{"compound": "HfYC2", "space_group": "R-3m, No. 166", "method": "ML-r2SCAN", "reflectance at 650 nm [%]": 48.4}